Surrogate-model predictions

ML-estimated r²SCAN+rVV10 predicts that tetragonal W5Si3 (110) deposited on cubic LaCd (110) has a work of separation of 2.74 J/m2. ML-estimated r²SCAN+rVV10 gives Pm-3m CuAu3(110) on Fm-3m Pt(110) a work of separation of 4.12 J/m2. ML-estimated r²SCAN+rVV10 predicts that the interface between Ce (001) and AlPO4 (10−12) (remark: this method failed a lab check: a work of adhesion's change between two substrates) has a work of separation of 1.61 J/m2. ML-estimated r²SCAN+rVV10 gives cubic CoSi2 (111) deposited on rhombohedral Bi (01-12) a work of separation of 1.46 J/m2. ML-estimated r²SCAN+rVV10 gives cubic AcH2 (111) deposited on orthorhombic Sc2S3 (001) (remark: this method failed a lab check: work of separation) a work of separation of 1.15 J/m2. ML-estimated r²SCAN+rVV10 gives Pm-3m TbMg(111) on Fm-3m BaS(100) (remark: this method failed a lab check: work of separation) a work of separation of 0.92 J/m2. ML-estimated r²SCAN+rVV10 gives P42/mnm SnO2(100) on Pnma PbBr2(001) a work of separation of 0.43 J/m2. ML-estimated r²SCAN+rVV10 gives tetragonal CaGeN2 (110) deposited on hexagonal CdSe (11-20) a work of separation of 0.89 J/m2. ML-estimated r²SCAN+rVV10 predicts that hexagonal Zr (0001) deposited on cubic Co2MnGa (110) has a work of separation of 4.26 J/m2. ML-estimated r²SCAN+rVV10 predicts that tetragonal In (001) deposited on tetragonal Nb5Si3 (110) has a work of separation of 2.72 J/m2. ML-estimated r²SCAN+rVV10 gives tetragonal Nb4N5 (001) deposited on cubic TmAu (100) a work of separation of 3.23 J/m2. ML-estimated r²SCAN+rVV10 gives Pm-3m BaNbO3(110) on R-3 Pd20Te7(01-12) a work of separation of 1.45 J/m2. ML-estimated r²SCAN+rVV10 gives Pm-3m BaNbO3(100) on Pmmn CuTe(001) a work of separation of 1.24 J/m2. ML-estimated r²SCAN+rVV10 gives hexagonal WN (10-10) deposited on cubic PbTiO3 (110) (remark: this method failed a lab check: work of separation) a work of separation of 0.94 J/m2. ML-estimated r²SCAN+rVV10 predicts that monoclinic Ta2Te3 (20-1) deposited on hexagonal Pt2Ge (10-10) has a work of separation of 1.14 J/m2. ML-estimated r²SCAN+rVV10 gives tetragonal TaNi2 (001) deposited on hexagonal Re (10-10) a work of separation of 5.1 J/m2. ML-estimated r²SCAN+rVV10 predicts that cubic NaCl (100) deposited on cubic ScPdSb (100) has a work of separation of 0.41 J/m2. ML-estimated r²SCAN+rVV10 predicts that cubic ScPt3 (110) deposited on orthorhombic Nb2B3 (010) has a work of separation of 4.73 J/m2. ML-estimated r²SCAN+rVV10 gives trigonal MgBr2 (0001) deposited on orthorhombic KCuO2 (010) a work of separation of 0.14 J/m2. ML-estimated r²SCAN+rVV10 predicts that P63/mmc Ti2GaC(10-10) on R-3m Bi(01-12) has a work of separation of 1.41 J/m2. ML-estimated r²SCAN+rVV10 predicts that R-3m KTbS2(0001) on Fm-3m Cs2PbCl6(111) has a work of separation of 0.33 J/m2. ML-estimated r²SCAN+rVV10 predicts that cubic TiIr3 (100) deposited on cubic HfW2 (100) has a work of separation of 6.3 J/m2. ML-estimated r²SCAN+rVV10 predicts that cubic LaN (100) deposited on orthorhombic ZnGeN2 (010) has a work of separation of 2.63 J/m2. ML-estimated r²SCAN+rVV10 predicts that W (100) [Pm-3n] deposited on cubic TmTl (100) has a work of separation of 3.83 J/m2. ML-estimated r²SCAN+rVV10 gives cubic ScAl3 (110) deposited on cubic InSb (110) (remark: this method failed a lab check: work of separation) a work of separation of 1.36 J/m2. ML-estimated r²SCAN+rVV10 predicts that orthorhombic YGe3 (010) deposited on rhombohedral Ba3P2O8 (0001) (remark: this method failed a lab check: work of separation) has a work of separation of 0.56 J/m2. ML-estimated r²SCAN+rVV10 gives the interface between Mg (0001) and TiSi (001) (remark: this method has passed no lab check, and failed one on pairs that react) a work of separation of 1.65 J/m2. ML-estimated r²SCAN+rVV10 gives tetragonal Hf3Si2 (100) deposited on tetragonal ZrSiSe (001) a work of separation of 1.78 J/m2. ML-estimated r²SCAN+rVV10 gives F-43m BeS(110) on Pn-3m SiC2N4(110) a work of separation of 0.38 J/m2. ML-estimated r²SCAN+rVV10 gives P6/mmm SrPd5(10-10) on Im-3m Ta(100) a work of separation of 5.37 J/m2. ML-estimated r²SCAN+rVV10 predicts that P-3m1 ZrTe2(0001) on P21212 Pd7Se4(010) has a work of separation of 1 J/m2. ML-estimated r²SCAN+rVV10 gives Pm-3m ErMg(100) on R32 Ni3Se2(10-11) a work of separation of 3.02 J/m2.